compound, space group, case, functional, barrier height for migration [eV]
C₂₈H₃₄N₄O₂, Ima2, "interstitial N (Nᵢ) diffusion, ion charge: 2, path: the easiest", ML-r2SCAN on a learned potential's paths, 0.7
Y₄SI₆O, I4₁/a, "O vacancy migration, ion charge: -2, path: the easiest", ML-HSE06 on a learned potential's paths, 1.7
Mg₄ZrHf₃O₁₂, I4mm, "Mg vacancy migration, ion charge: 2, path: the easiest", ML-HSE06 on a learned potential's paths, 1.7
Fe6CoAl, P4/mmm, "Co migration by the vacancy mechanism, path: the easiest", ML-r2SCAN on a learned potential's paths, 1.6
Zr₃Zn₃N, Fd3̄m, "Zn vacancy migration, path: the easiest", ML-r2SCAN on a learned potential's paths, 0.8
CsNb₃₀V₅C₁₀O₆, Cm, "interstitial Nb (Nbᵢ) diffusion, path: the easiest", ML-r2SCAN on a learned potential's paths, 1.3
Sr₂Ca₁₂La₄Mn, Pnma, "interstitial La (Laᵢ) diffusion, path: the easiest", ML-r2SCAN on a learned potential's paths, 0.4
RbTl₂MgF₅, Immm, "interstitial F (Fᵢ) diffusion, ion charge: -1, path: the easiest", ML-r2SCAN on a learned potential's paths, 0.2
CuCoO₃, R3̄, "interstitial Cu (Cuᵢ) diffusion, ion charge: 1, path: the easiest", ML-r2SCAN on a learned potential's paths, 0.9
SnGeSb₄Se₄S₄, P6̄, "Ge vacancy migration, ion charge: 2, path: the easiest", ML-HSE06 on a learned potential's paths, 1.3
YIn₂N₃, P6₃/mcm, "interstitial In (Inᵢ) diffusion, ion charge: 2, path: the easiest", ML-HSE06 on a learned potential's paths, 0.9
Cu₃Si, Pm3̄n, "Cu vacancy migration, path: the easiest", ML-r2SCAN on a learned potential's paths, 0.5
Y₅In₂Si, Pbam, "In vacancy migration, path: the easiest", ML-r2SCAN on a learned potential's paths, 1.6
NaCuZrS₃, Cmcm, "Na vacancy migration, ion charge: 3, path: the easiest", ML-HSE06 on a learned potential's paths, 0.7
TbPSe, Pnma, "Se vacancy migration, path: the easiest", ML-r2SCAN on a learned potential's paths, 1.6
In3GaP4, P-43m, "In migration by the interstitial mechanism, charge: 3, path: the easiest", ML-r2SCAN+rVV10 on a learned potential's paths, 0.9
Pd₃(AsO₄)₂, P1̄, "interstitial Pd (Pdᵢ) diffusion, ion charge: -1, path: the easiest", ML-r2SCAN on a learned potential's paths, 0.8
AgWO₄, P2/c, "Ag vacancy migration, ion charge: 2, path: the easiest", ML-HSE06 on a learned potential's paths, 1.1
La₂TaGaO₆, P3₁21, "interstitial O (Oᵢ) diffusion, ion charge: -2, path: the easiest", ML-r2SCAN+U on a learned potential's paths, 1.0
BaCuLuS₃, Cmcm, "interstitial Cu (Cuᵢ) diffusion, ion charge: 1, path: the easiest", ML-r2SCAN on a learned potential's paths, 0.5
Ba₂VO₄, I4/mmm, "Ba vacancy migration, ion charge: 2, path: the easiest", ML-r2SCAN+U on a learned potential's paths, 2.0
LiGaGe₂S₄, Pmn2₁, "Li vacancy migration, ion charge: 3, path: the easiest", ML-r2SCAN+rVV10 on a learned potential's paths, 0.7
Sc₄Ir₃Zn, I4/mmm, "Ir vacancy migration, path: the easiest", ML-r2SCAN on a learned potential's paths, 2.5
IrAsS, Pnma, "S vacancy migration, path: the easiest", ML-r2SCAN on a learned potential's paths, 3.1
SnCu₂O₄, I4₁/a, "Sn vacancy migration, ion charge: 2, path: the easiest", ML-r2SCAN on a learned potential's paths, 2.3
SrCaAs2Pd2O12, P312, "O migration by the vacancy mechanism, path: the easiest", ML-r2SCAN on a learned potential's paths, 1.3
Ga₅C₃N, P6₃mc, "interstitial Ga (Gaᵢ) diffusion, ion charge: 3, path: the easiest", ML-HSE06 on a learned potential's paths, 0.7
Dy2LaO2, I4/mmm, "O migration by the vacancy mechanism, path: the easiest", ML-r2SCAN on a learned potential's paths, 2.0
Sr4RuO6, R-3c, "O migration by the vacancy mechanism, path: the easiest", ML-r2SCAN on a learned potential's paths, 1.2
Ga6Si32Ge21, Pm, "Si migration by the interstitial mechanism, charge: 2, path: the easiest", ML-HSE06 on a learned potential's paths, 0.6
Cd3BeS4, I-42m, "Be migration by the interstitial mechanism, charge: 2, path: the easiest", ML-r2SCAN on a learned potential's paths, 1.3
Gd₃YO₆, Ia3̄, "Gd vacancy migration, ion charge: 3, path: the easiest", ML-HSE06 on a learned potential's paths, 2.4